Estimates from a network trained on simulations for possibly hypothetical materials

With ML-r²SCAN+rVV10, we obtain for amorphous Co84Al16 oxide (remark: a learned potential made the glass) a modulus of elasticity in tension of 118 GPa.
Calculations on Si0.45Sn0.3Zr0.25O1.74N0.17 glass with ML-r²SCAN+rVV10 (remark: a learned potential made the glass) yield a modulus of elasticity in tension of 97 GPa.
With ML-r²SCAN+rVV10, we obtain for Ge53Te25Sb22 glass (remark: a learned potential made the glass) a modulus of elasticity in tension of 41 GPa.
With ML-r²SCAN+rVV10, we obtain for Te83P17 glass (remark: a learned potential made the glass) a modulus of elasticity in tension of 20 GPa.
With ML-r²SCAN+rVV10, we obtain for Zr0.64Sr0.36O0.66N0.66 glass (remark: a learned potential made the glass) a modulus of elasticity in tension of 93 GPa.
Calculations on HfO2-ZrO2-PbO glass (molar ratio 54:23:23) with ML-r²SCAN+rVV10 (remark: a learned potential made the glass) yield a modulus of elasticity in tension of 100 GPa.
With ML-r²SCAN+rVV10, we obtain for amorphous Sb3Se87Te10 (remark: a learned potential made the glass) a modulus of elasticity in tension of 13 GPa.
Calculations on amorphous Al58B42 oxide with ML-r²SCAN+rVV10 (remark: a learned potential made the glass) yield a modulus of elasticity in tension of 104 GPa.
Calculations on Fe56B36Si8 glass with ML-r2SCAN (remark: a learned potential made the glass; the modulus is about 15% above a fully relaxed glass's) yield a modulus of elasticity in tension of 219 GPa.
With ML-r²SCAN+rVV10, we obtain for Te69Sb31 glass (remark: a learned potential made the glass) a modulus of elasticity in tension of 21 GPa.
With ML-r²SCAN+rVV10, we obtain for amorphous Zn51W38Ga11 oxide (remark: a learned potential made the glass) a modulus of elasticity in tension of 55 GPa.
Calculations on amorphous Zr7Ti93 with ML-r²SCAN+rVV10 (remark: a learned potential made the glass) yield a modulus of elasticity in tension of 84 GPa.
With ML-r²SCAN+rVV10, we obtain for amorphous Hf59Ti34Na7 oxide (remark: a learned potential made the glass) a modulus of elasticity in tension of 132 GPa.
With ML-r²SCAN+rVV10, we obtain for ZnO-WO3-In2O3-Ga2O3 glass (molar ratio 67.8:17.2:8:6.9) (remark: a learned potential made the glass) a modulus of elasticity in tension of 84 GPa.
Calculations on amorphous Co91Sc9 with ML-r2SCAN (remark: a learned potential made the glass; the modulus is about 15% above a fully relaxed glass's) yield a modulus of elasticity in tension of 142 GPa.
With ML-r2SCAN, we obtain for Co93Hf7 glass (remark: a learned potential made the glass; the modulus is about 15% above a fully relaxed glass's) a modulus of elasticity in tension of 157 GPa.
Calculations on amorphous Nb68B32 oxide with ML-r²SCAN+rVV10 (remark: a learned potential made the glass) yield a modulus of elasticity in tension of 58 GPa.
Calculations on amorphous Ge50Se44Te6 with ML-r²SCAN+rVV10 (remark: a learned potential made the glass) yield a modulus of elasticity in tension of 30 GPa.
With ML-r²SCAN+rVV10, we obtain for Ge40Hf34In26 glass (remark: a learned potential made the glass) a modulus of elasticity in tension of 80 GPa.
With ML-r²SCAN+rVV10, we obtain for C36H18Si46 glass (density 2.535 g/cm³) (remark: a learned potential made the glass) a modulus of elasticity in tension of 205 GPa.
Calculations on SnO2-In2O3-GeO2-SiO2 glass (molar ratio 78.3:8.7:8.7:4.3) with ML-r²SCAN+rVV10 (remark: a learned potential made the glass) yield a modulus of elasticity in tension of 118 GPa.
With ML-r2SCAN, we obtain for Fe69P17Si8B6 glass (remark: a learned potential made the glass; the modulus is about 15% above a fully relaxed glass's) a modulus of elasticity in tension of 157 GPa.
With ML-r²SCAN+rVV10, we obtain for SnO2-In2O3-Ga2O3 glass (23.2 mol% In2O3 and 21.7 mol% Ga2O3, balance SnO2) (remark: a learned potential made the glass) a modulus of elasticity in tension of 120 GPa.
With ML-r²SCAN+rVV10, we obtain for amorphous Si62Ba27Al11 oxide (remark: a learned potential made the glass) a modulus of elasticity in tension of 58 GPa.